According to ML-r2SCAN+rVV10, K3Na3CdCl8 (R-3m) has an estimated smallest direct band-gap energy Eg,dir of 4.83 eV.
At the ML-DFT-HSE06 level, MgGaAlSN₂ (#36) shows an estimated smallest direct band-gap energy Eg,dir of 4.02 eV.
At the ML-DFT-HSE06 level, C₁₆H₁₆CdO₁₀Zn (#5) shows an estimated smallest direct band-gap energy Eg,dir of 4.20 eV.
According to ML-DFT-HSE06, Rb₂ZnF₆ (#225) has an estimated smallest direct band-gap energy Eg,dir of 2.15 eV.
At the ML-DFT-r2SCAN level, ZnAlAsTe (#160) shows an estimated smallest direct band-gap energy Eg,dir of 1.87 eV.
At the ML-HSEsol level, GdBS₃ (#33) shows an estimated smallest direct band-gap energy Eg,dir of 3.38 eV.
At the ML-DFT-HSE06 level, C₁₂H₁₀Cl₂O₆ (#216) shows an estimated smallest direct band-gap energy Eg,dir of 4.61 eV.
At the ML-DFT-r2SCAN level, KAgH6F8 (Cmc21) shows an estimated smallest direct band-gap energy Eg,dir of 3.91 eV.
At the ML-r2SCAN+rVV10 level, Li2Tl4O7 (P2221) shows an estimated smallest direct band-gap energy Eg,dir of 0.34 eV.
According to ML-DFT-HSE06, Eu2VBr6 (R-3) has an estimated smallest direct band-gap energy Eg,dir of 3.25 eV.
According to ML-DFT-HSE06, Cs₁₀Be₄O₉ (#8) has an estimated smallest direct band-gap energy Eg,dir of 3.70 eV.
At the ML-DFT-HSE06 level, Ni(IO₃)₂ (#4) shows an estimated smallest direct band-gap energy Eg,dir of 4.54 eV.
According to ML-DFT-r2SCAN, Cu₂ZnTiO₄ (#156) has an estimated smallest direct band-gap energy Eg,dir of 1.19 eV.
According to ML-r2SCAN+U, NbVMoO6 (C2/c) has an estimated smallest direct band-gap energy Eg,dir of 0.52 eV.
At the ML-DFT-HSE06 level, Sr₂LaBiO₆ (#87) shows an estimated smallest direct band-gap energy Eg,dir of 3.85 eV.
At the ML-GW (G0W0 from r2SCAN) level, RbLi₈MnNb₂IO₁₅ (#2) shows an estimated smallest direct band-gap energy Eg,dir of 3.09 eV.
At the ML-GW (G0W0 from r2SCAN) level, SbS3 (P-1) shows an estimated smallest direct band-gap energy Eg,dir of 2.22 eV.
At the ML-r2SCAN+rVV10 level, Rb2Te2O7 (Imma) shows an estimated smallest direct band-gap energy Eg,dir of 1.41 eV.
According to ML-r2SCAN+rVV10, stannite-type Ag₂ZnGeSe₄ has an estimated smallest direct band-gap energy Eg,dir of 0.28 eV.
At the ML-DFT-r2SCAN level, BaB₂Ta₂O₉ (#9) shows an estimated smallest direct band-gap energy Eg,dir of 4.00 eV.
According to ML-r2SCAN+rVV10, Ba₃GaSe₄Cl (#62) has an estimated smallest direct band-gap energy Eg,dir of 3.01 eV.
At the ML-r2SCAN+U level, CaBa₂CoO₆ (#14) shows an estimated smallest direct band-gap energy Eg,dir of 0.68 eV.
According to ML-r2SCAN+rVV10, Rb₃Br₂Cl (#139) has an estimated smallest direct band-gap energy Eg,dir of 5.00 eV.
At the ML-r2SCAN+rVV10 level, Ir8As8Si3Se5 (R3) shows an estimated smallest direct band-gap energy Eg,dir of 1.09 eV.
According to ML-DFT-r2SCAN, NaAcAs₂S₆ (#2) has an estimated smallest direct band-gap energy Eg,dir of 2.36 eV.
At the ML-DFT-r2SCAN level, Ca2Hf2Zn2As3N5 (C2) shows an estimated smallest direct band-gap energy Eg,dir of 1.12 eV.
According to ML-DFT-r2SCAN, Ca₅GaSbRuO₁₁ (#31) has an estimated smallest direct band-gap energy Eg,dir of 0.65 eV.
At the ML-r2SCAN+rVV10 level, Cs₂FeTiTe₄ (#70) shows an estimated smallest direct band-gap energy Eg,dir of 0.78 eV.
According to ML-DFT-HSE06, K₂Ag₂PbS₄ (#70) has an estimated smallest direct band-gap energy Eg,dir of 1.64 eV.
According to ML-DFT-r2SCAN, stannite-type CuZn₂InSe₄ has an estimated smallest direct band-gap energy Eg,dir of 0.72 eV.
According to ML-DFT-HSE06, BaSiB₂Te₆ (#1) has an estimated smallest direct band-gap energy Eg,dir of 1.82 eV.
At the ML-DFT-HSE06 level, K₃Li₂Ti₂F₁₁ (#12) shows an estimated smallest direct band-gap energy Eg,dir of 3.00 eV.